Crystal; Space group; System; Functional; Result
SnMg6O8; Fm-3m; neutral missing O atom, O-rich conditions; ML-r2SCAN; unrelaxed formation energy E_f 6 eV
Bi24SnTe6Se2S3; P3m1; -; ML-r2SCAN+rVV10; cohesive energy with SOC 2.3 eV atom⁻¹
TiLaCaGe2; Amm2; -; ML-r2SCAN; unscreened plasma energy of the conduction electrons 1.5 eV
Ni6YGe6; Immm; -; ML-r2SCAN; atomic volume 14 Å³/atom